1. V4As3 (I-43d): ML-r²SCAN resistivity times mean free path 39.4 ×10⁻¹⁶ Ω m²
2. AgInSn11 (C2/m): ML-r²SCAN resistivity times mean free path 14.2 ×10⁻¹⁶ Ω m²
3. tetragonal Ag₅Sb₄ (#87): ML-r²SCAN resistivity times mean free path 16.9 ×10⁻¹⁶ Ω m²
4. rhombohedral BaYMg₂In₄ (#166): ML-r²SCAN resistivity times mean free path 23.1 ×10⁻¹⁶ Ω m²
5. tetragonal Y₃Pt₂In (#123): ML-r²SCAN resistivity times mean free path 13.5 ×10⁻¹⁶ Ω m²
6. SrTi2Cu2Au3 (Pmmn): ML-r²SCAN resistivity times mean free path 21.5 ×10⁻¹⁶ Ω m²
7. rhombohedral Cr₂TiSe₄ (#160): ML-r²SCAN resistivity times mean free path 111 ×10⁻¹⁶ Ω m²
8. monoclinic Mg₇ZrH₁₆ (#5): ML-r²SCAN resistivity times mean free path 113 ×10⁻¹⁶ Ω m²
9. tetragonal Ba₄LaAu₅ (#123): ML-r²SCAN resistivity times mean free path 14.8 ×10⁻¹⁶ Ω m²
10. orthorhombic Y₃Mn₇Ga₂ (#63): ML-r²SCAN resistivity times mean free path 32.3 ×10⁻¹⁶ Ω m²
11. monoclinic MgCa₂YS₄ (#10): ML-r²SCAN+rVV10 resistivity times mean free path 27.6 ×10⁻¹⁶ Ω m²
12. ScMnB3 (Cmcm): ML-r²SCAN resistivity times mean free path 28.2 ×10⁻¹⁶ Ω m²